ML estimates

Q: What does ML-DFT-r2SCAN give for Ru3Bi on amorphous ZrO2 with 4.5 O/nm² between them (remark: a learned potential made the glass)?
A: The ideal work of separation with unrelaxed surfaces is 1.8 J/m^2.

Task: estimate the ML-r²SCAN with HSE06 band edges result for a CoGa3/ZnS(110) stack (remark: this method failed a lab check).
Answer: electron barrier height 1.4 eV

Task: estimate the ML-DFT-HSE06 result for the (112) surface of MgHgTe2 (P-4m2) (from the bulk band edges).
Answer: ionization potential 5.8 eV

Q: What does ML-DFT-r2SCAN give for a neutral Ca vacancy in CaAuSi (P-6m2) (Ca-rich)?
A: The ΔEf is 3.5 eV.